ML-r²SCAN predicts that monoclinic Ga₆CuAg₃Ge₂Sb₁₂ (C2) has a predicted band gap of 0.0 eV.
ML-r²SCAN predicts that hexagonal Sc₃Zr₂B₄N₃ (P6₃mc) has a predicted band gap of 0.0 eV.
ML-optB86b-vdW gives rhombohedral holmium scandium chromium telluride HoScCrTe₄ (R3) (remark: 4f levels left out) a predicted band gap of 0.0 eV.
ML-r²SCAN+rVV10 gives orthorhombic CaSO₃ (Pca2₁) a predicted band gap of 5.1 eV.
ML-r²SCAN gives orthorhombic Nd-Mg-Ga compound Nd₃Mg₃Ga₈ (Immm) (remark: 4f levels left out) a predicted band gap of 0.0 eV.
ML-r²SCAN+U+rVV10 predicts that triclinic K₂UBrCl₆ (P1) has a predicted band gap of 1.8 eV.
ML-r²SCAN gives orthorhombic Lu-Mg-Ag-Pd compound LuMg₁₅Ag₇Pd₁₂ (Cmc2₁) a predicted band gap of 0.0 eV.
ML-r²SCAN gives monoclinic Hf₃Zr₃C₂N (C2/m) a predicted band gap of 0.0 eV.